Estimates, from a fitted model

Columns: ML-estimated Poisson's ratio; ML-estimated atomic volume [Å^3]; ML-estimated Debye temperature [K]; ML-estimated melting temperature [kelvins]; ML-estimated linear thermal expansion coefficient [10⁻⁶/K]
HfVCdN, 0.26, 14.4, 350, 1935, 8.9
BaH4SO6, 0.34, 11.4, 290, 714, 25.0
Sm0.72Tb0.28, 0.28, 33, 160, 1292, 12.2
Ag3SbSe4, 0.37, 26, 150, 849, 11.3
Cs2NiF4, 0.29, 19.5, 230, 1056, 25.4
Nb9Rh2, 0.36, 17.1, 320, 2028, 7.4
hexagonal CrGa2 (space group P6_422), 0.27, 14.8, 340, 1060, 18.9
Dy2NbHoO7, 0.27, 13.2, 440, 2308, 9.1
MgCuAs2O7 (space group P21/c), 0.28, 11.9, 440, 1327, 7.9
BaMg3CN4, 0.30, 14.1, 410, 1446, 12.1
Eu5O2NS4, 0.27, 19.9, 270, 1776, 12.2
Ti8Sn2Ge3C3, 0.23, 14.6, 510, 2056, 9.2
KAgGeS3, 0.30, 25, 210, 886, 21.5
Yb0.4Ti2In1.6O7, 0.31, 11.4, 530, 1877, 8.1
Ce2Ru2O7, 0.33, 12.4, 450, 1933, 8.1
Ta3.96TiInP0.04N4, 0.28, 12.3, 390, 2259, 8.2